| Crystal | Space group | System | Functional | Remark | Result |
|---|---|---|---|---|---|
| Sr2ZnSb2 | Ibam | Tm on Zn's site | ML-r2SCAN+rVV10 with HSE06 band edges | further charges may be stable; 4f levels left out | (1+/0) donor level above the valence band 0.73 eV |
| YIr2 | Fd-3m | - | ML-DFT-r2SCAN | - | formation enthalpy -0.89 eV per atom |
| Zn2In4Si5O18 | P2_1 | - | ML-DFT-r2SCAN | - | conduction-band effective mass 0.40 m₀ |
| BaMn2Si2O7 | C2/c | - | ML-DFT-HSE06 | - | high-frequency dielectric constant ε_∞ 2.92 |
| MgNb2O6(010) contacted by Nb3Ge(110) | - | - | ML-r2SCAN+rVV10 with HSE06 band edges | this method failed a lab check | n-type SBH 0.80 eV |
| BeP2 | P43212 | Te on P's site | ML-DFT-HSE06 | further charges may be stable | (1+/0) donor level above the valence band 1.68 eV |
| La6Pd5Si | Immm | - | ML-DFT-r2SCAN | - | shear modulus 17.9 GPa |
| Ca2Rh3Si5 | C2/c | - | ML-DFT-r2SCAN | - | bulk modulus 135 GPa |
| Sr2TaSeO6 | P21 | - | ML-r2SCAN+U | - | bulk modulus 89 GPa |
| PbTa2O6 | Pm | Bi on the Pb site | an ML model of the study of a defect (r2SCAN, against HSE06's band edges) | further charges may be stable | defect formation energy at mid-gap under the most favorable growth conditions -0.42 eV |
| AcAg35 | P-6m2 | (11-22) surface | ML-RPBE | - | energy of hydrogen adsorption with the revised Perdew–Burke–Ernzerhof (RPBE) functional 0.02 eV |
| H2U2O7 | P21/c | - | ML-G0W0 with spin-orbit coupling | - | estimated band gap 4.13 eV |
| Cs2Bi2ZnS5 | Pnma | T = 300 K | ML-r2SCAN+rVV10 | - | κ_L (isotopically pure) 0.91 W/(m K) |
| CdS/Ga0.6875Al0.3125As heterojunction, strained to Si0.65625Ge0.21875Sn0.125 (001) | - | - | ML-HSE06 with spin–orbit coupling | this method failed a lab check | CBO (Al0.3125Ga0.6875As relative to CdS) 0.82 eV |
| Co3Zn | Pm-3m | (111) surface | ML-DFT-r2SCAN | - | work function Φ 4.90 eV |
| KNaCa2Cl6 | R3 | Cl vacancy migration, ion charge: -1, path: the easiest | ML-r2SCAN+rVV10 on a learned potential's paths | - | E_m 0.35 eV |